Estimated by a model fitted to DFT

When a Sb atom occupying a Hf site next to Sr substituting for Hf in HfZrO4 [Pc] (an ordered alloy) is calculated with ML-HSE06 (remark: shallow levels aren't counted), the transition level above valence band (+2/+1) is 0.53 eV.
We ran ML-predicted HSE06 on B on Ga's site next to N on O's site in β-Ga2O3 (remark: shallow levels aren't counted) and found that its +3/+2 ionization level above the VBM is 1.42 eV.
When Ga at a site normally held by Al in the first coordination shell of one Mn atom in an interstitial position in wurtzite AlN is calculated with ML-predicted HSE06 (remark: shallow levels aren't counted), the transition level above valence band (+1/0) is 3.25 eV.
When the B_Cu-Ga_Cu complex in cuprite Cu2O is calculated with estimated HSE06 (remark: shallow levels aren't counted), the E(+1/0) − E_VBM is 1.37 eV.